Estimated by a model fitted to DFT

Task: estimate the estimated r2SCAN+rVV10 result for P4/mmm FePt(101) on P63/mmc InSe(0001) (remark: this method failed a lab check: work of separation).
Answer: work of separation 0.7 J/m^2